Estimates, from a fitted model

# ML-estimated total thermal conductivity [W/mK]; ML-estimated enthalpy of formation [eV/atom]; ML-estimated modulus of rigidity [gigapascals]
K3Ba2MgZn12P11: 1.59, -0.61, 32
Ho3NbS7 (Fm-3m, cubic): 0.83, -1.9, 41
BaYAgS3: 1.18, -1.9, 30
TlI3: 0.444, -0.34, 5.8
Cu3NbS3.88Se0.12 (P-43m, cubic): 3.74, -0.71, 26
Pr2WO6: 2.54, -3.2, 56
Cs3Bi2Br6Cl3: 0.220, -1.5, 7.3
Ag3NbTe4: 1.06, -0.26, 11
Li2LuScF8 (I41/a, tetragonal): 4.09, -4.0, 36
LaCuNCl2: 1.31, -1.6, 26
BaPRu: 9.0, -0.9, 33
ZnGe6Se2H10: 3.04, -0.01, 11
Cu12As4Te13 (I-43m, cubic): 0.93, -0.11, 14
CuLiS: 2.14, -0.9, 38
Sr2Ge0.23Si0.77: 0.78, -0.46, 18
Mn3Si2O6: 3.07, -2.6, 52